Machine-learning estimates, not calculations

Q: What does estimated HSE06 give for a vacancy of Zr next to interstitial Cu in HfZrO4 (space group Pc) (an ordered alloy)?
A: The binding energy of the complex (neutral defects, isolated defects minus complex) is 6.89 eV.